A fitted model's guesses for real and hypothetical materials (not calculations)

Calculations on Fm-3m LaS(100) on F-43m CdTe(100) with ML-r²SCAN+rVV10 (remark: this method failed a lab check) yield a work of separation per unit area of 0.93 J/m².
Calculations on CuSe₂(101) deposited on Ta(111) with ML-r²SCAN+rVV10 (remark: this method failed a lab check) yield a work of separation per unit area of 4.42 J/m².
With ML-r²SCAN+rVV10, we obtain for Pd₃Te₂(010) deposited on BaAgSb(0001) (remark: this method failed a lab check) a work of separation per unit area of 1.14 J/m².
With ML-r²SCAN+rVV10, we obtain for Fm-3m BaO(100) on P2/c MgWO4(010) (remark: this method failed a lab check) a work of separation per unit area of 0.82 J/m².
Calculations on KCl(110) deposited on NiF₂(100) with ML-r²SCAN+rVV10 (remark: this method failed a lab check) yield a work of separation per unit area of 0.50 J/m².
With ML-r²SCAN+rVV10, we obtain for NbSe₂(0001) deposited on rhombohedral Al₂O₃(0001) (remark: this method failed a lab check) a work of separation per unit area of 0.52 J/m².
With ML-r²SCAN+rVV10, we obtain for KCl(100) deposited on Sr₃GeO(010) (remark: this method failed a lab check) a work of separation per unit area of 0.49 J/m².
With ML-r²SCAN+rVV10, we obtain for ZrTe₃(101̄) deposited on Sc₂Si₂O₇(110) (remark: this method failed a lab check) a work of separation per unit area of 0.31 J/m².
With ML-r²SCAN+rVV10, we obtain for P63/mmc MoTe2(0001) on Fm-3m Al(111), fit 4 (remark: this method failed a lab check) a work of separation per unit area of 0.50 J/m².
With ML-r²SCAN+rVV10, we obtain for Cmcm CrB(010) on Fm-3m CdF2(110) (remark: this method failed a lab check) a work of separation per unit area of 1.90 J/m².
Calculations on LaS(100) deposited on Ni₃Ge(111) with ML-r²SCAN+rVV10 (remark: this method failed a lab check) yield a work of separation per unit area of 2.02 J/m².
With ML-r²SCAN+rVV10, we obtain for Fm-3m Xe(100) on Pbam Pb3O4(100) (remark: this method failed a lab check) a work of separation per unit area of 0.14 J/m².
Calculations on YGa₂(101̄1) deposited on NbB(111) with ML-r²SCAN+rVV10 (remark: this method failed a lab check) yield a work of separation per unit area of 3.02 J/m².
With ML-r²SCAN+rVV10, we obtain for Cs₂HgO₂(110) deposited on cubic ZrO₂(110) (remark: this method failed a lab check) a work of separation per unit area of 1.08 J/m².
With ML-r²SCAN+rVV10, we obtain for Fm-3m Pt(111) on P42/mnm GeO2(100) (remark: this method failed a lab check) a work of separation per unit area of 0.77 J/m².
With ML-r²SCAN+rVV10, we obtain for monoclinic Al₂O₃(100) deposited on NbP(101), lattice match 4 (remark: this method failed a lab check) a work of separation per unit area of 0.69 J/m².
Calculations on CdF₂(110) deposited on GaAs(110) with ML-r²SCAN+rVV10 (remark: this method failed a lab check) yield a work of separation per unit area of 1.26 J/m².
Calculations on PdCoO₂(0001) deposited on BaAgP(0001), lattice match 2 with ML-r²SCAN+rVV10 (remark: this method failed a lab check) yield a work of separation per unit area of 2.29 J/m².
Calculations on P63/mmc Ti(10-10) on Amm2 BaTiO3(010) with ML-r²SCAN+rVV10 (remark: this method failed a lab check) yield a work of separation per unit area of 2.51 J/m².
Calculations on CuGaS₂(103) deposited on BaSnO₃(100) with ML-r²SCAN+rVV10 (remark: this method failed a lab check) yield a work of separation per unit area of 1.07 J/m².
With ML-r²SCAN+rVV10, we obtain for Cmcm Pd3S(001) on Fm-3m Li2S(110), fit 2 (remark: this method failed a lab check) a work of separation per unit area of 1.17 J/m².
Calculations on VNi₃(001) deposited on RuAl(100) with ML-r²SCAN+rVV10 (remark: this method failed a lab check) yield a work of separation per unit area of 6.27 J/m².
With ML-r²SCAN+rVV10, we obtain for Ba₄Sb₂O(001) deposited on GaP(110) (remark: this method failed a lab check) a work of separation per unit area of 0.55 J/m².
Calculations on Ni₃S₂(101̄1) deposited on CuGaSe₂(110) with ML-r²SCAN+rVV10 (remark: this method failed a lab check) yield a work of separation per unit area of 0.72 J/m².